Estimates for ideal, clean interfaces

At the ML-estimated r2SCAN+rVV10 level, P63/mmc Lu(0001) on P-3m1 BaMg2Bi2(0001) (remark: this method failed a lab check: work of separation) shows a work of separation (WoS) of 1.57 J/m².
At the ML-estimated r2SCAN+rVV10 level, hexagonal Ti(10$\bar{1}$0) with a cubic ScAs(100) overlayer shows a work of separation (WoS) of 2.56 J/m².
At the ML-estimated r2SCAN+rVV10 level, Cu$_{3}$Au(111)/Ti-terminated Ti$_{5}$Si$_{3}$(0001) (Mn5Si3 structure) (remark: this method has passed no lab check, and failed one on pairs that react) shows an interfacial cleavage energy of 3.72 J/m².
According to ML-estimated r2SCAN+rVV10, triclinic Mg$_{2}$V$_{2}$O$_{7}$(001) with a cubic VN(100) overlayer (remark: this method failed a lab check: work of separation) has a work of separation (WoS) of 1.25 J/m².
According to ML-estimated r2SCAN+rVV10, Pm-3m TiIr3(100) on Pm-3m RbAu(100) (remark: this method failed a lab check: work of separation) has a work of separation (WoS) of 1.76 J/m².
At the ML-estimated r2SCAN+rVV10 level, orthorhombic Zr$_{2}$Se(010) with a body-centered cubic K(110) overlayer shows a work of separation (WoS) of 0.84 J/m².
At the ML-estimated r2SCAN+rVV10 level, P43212 Cu2S(101) on F-43m BeTe(110) shows a work of separation (WoS) of 0.48 J/m².
At the ML-estimated r2SCAN+rVV10 level, B3 BeTe(110) with a monoclinic Ti$_{8}$Se$_{3}$(001) overlayer (remark: this method failed a lab check: work of separation) shows a work of separation (WoS) of 1.27 J/m².
At the ML-estimated r2SCAN+rVV10 level, monoclinic Ni$_{3}$Sn$_{4}$(100) with a FeB-type ZrGe(001) overlayer shows a work of separation (WoS) of 2.65 J/m².
According to ML-estimated r2SCAN+rVV10, tetragonal HfH$_{2}$(101) with a tetragonal Nb$_{3}$Si$_{2}$(100) overlayer has a work of separation (WoS) of 2.84 J/m².
According to ML-estimated r2SCAN+rVV10, orthorhombic AlGaN$_{2}$(100) [wurtzite (11-20)] with a rhombohedral Fe$_{2}$O$_{3}$(01$\bar{1}$2) overlayer has a work of separation (WoS) of 3.43 J/m².
At the ML-estimated r2SCAN+rVV10 level, I-43d Cu15Si4(110) on Fm-3m Li2S(110) (remark: this method failed a lab check: work of separation) shows a work of separation (WoS) of 1.08 J/m².